Estimates, from a fitted model

ML-estimated volume per atom [Å³ per atom]:
Pb2TiI2O3 = 23.0
HgCoH$_3$O = 10.86
EuGd2IO4 = 18.17
Zn$_7$As$_6$H$_4$S$_{24}$ = 21.3
KSb4IO6 (P6/mmm) = 20.4
MgSiF$_6$ = 11.46
K6Sm2Ni3Te9 = 32.7
DySSn$_4$H$_5$N$_2$O$_7$ = 12.29
HoMnB4 = 9.61
AgNbS$_2$ = 18.29
MgSbSe$_3$ (P2$_1$2$_1$2$_1$) = 25.6
MoAlClS$_4$ = 23.7
YBi2Pb2Se2O4 = 20.1
H$_3$C$_3$IP$_2$ = 17.01
Ni$_8$La$_{21}$Sb$_7$Si$_{12}$ = 25.3
TeI$_4$O = 36.3
YbAs$_2$H$_9$O$_{11}$ = 10.14
PbZnYCs$_3$F$_{12}$ = 17.99
Se$_2$AgP = 22.3
Cd$_3$Al$_6$GeSe$_{13}$ = 25.3
CuTe$_3$I = 31.7
Ni$_2$YGe$_2$ = 16.02
FeNaPHO$_5$ = 10.41
KSi$_3$ = 24.0